Values estimated by a neural network for known or invented materials (not simulated directly):

We ran ML-r2SCAN on ZrMn₂CP [Cmcm] and found that its estimated energy band gap is 0.00 eV.